Estimates from a network trained on simulations for possibly hypothetical materials (not simulated directly).

When Nb(110) on La-ended La2SiO5(010) (X1 oxyorthosilicate structure) is calculated with ML-r²SCAN+rVV10 with HSE06 band edges, the electron Schottky barrier is 1.73 eV.
We ran ML-r²SCAN+rVV10 with HSE06 band edges on W(110) on LiNbO3(11−20) (lithium niobate structure) and found that its electron Schottky barrier is 0.92 eV.
We ran ML-r²SCAN+rVV10 with HSE06 band edges on an Al(111)/LaInO3(100) stack and found that its electron Schottky barrier is 0.87 eV.
When a Rh(111)/LaScO3(001) stack is calculated with ML-r²SCAN+rVV10 with HSE06 band edges, the electron Schottky barrier is 2.79 eV.
When a Pd(001)/4H-structured SiC(10−10) stack is calculated with ML-r²SCAN+rVV10 with HSE06 band edges, the electron Schottky barrier is 1.95 eV.
When a Fe(110)/PbF2(111) stack is calculated with ML-r²SCAN+rVV10 with HSE06 band edges, the electron Schottky barrier is 2.25 eV.
When an AgMg(110)/MgGa2O4(001) stack is calculated with ML-r²SCAN+rVV10 with HSE06 band edges, the electron Schottky barrier is 0.79 eV.
We ran ML-r²SCAN+rVV10 with HSE06 band edges on CuZn(110) on Si-ended La2SiO5(010) (X1 oxyorthosilicate structure) and found that its electron Schottky barrier is 2.31 eV.